Rough figures, taken from calculations and perturbed at random

approximate HSE06 run on monoclinic ZrO2, nearest-neighbor pair of a V_O vacancy and substitutional Al on the Zr sublattice finished: Fermi-level-dependent binding energy at the conduction band's bottom = -0.07 eV
approximate HSE06 run on 4H-SiC, Sc atom occupying a Si site beside substitutional C on the Si sublattice finished: binding energy of the neutral pair = 0.81 eV
approximate HSE06 run on ferroelectric orthorhombic HfO2, vacancy of O next to a vacancy of O finished: fixed-charge binding energy (q = -4) = 0.46 eV